Surrogate-model predictions

| formula | space group | system | theory | remark | result |
|---|---|---|---|---|---|
| rutile (TiO2) | - | complex of substitutional silver on the titanium sublattice and a boron atom occupying a titanium site | ML-HSE06 | shallow levels aren't counted | thermodynamic -1/-2 level above the valence band 0.77 eV |
| polar orthorhombic HfO2 | - | Ca in place of one Hf atom next to a Ni interstitial | ML-predicted HSE06 | shallow levels aren't counted | +3/+2 charge-state transition energy above the VBM 0.52 eV |
| h-BN | P63/mmc | Si on B's site next to Zr on B's site | estimated HSE06 | - | binding energy in the neutral charge state 1.61 eV |
| α-Al2O3 | - | calcium in place of one aluminum atom paired with niobium substituting for aluminum | estimated HSE06 | - | pair binding energy at total charge +3 -0.14 eV |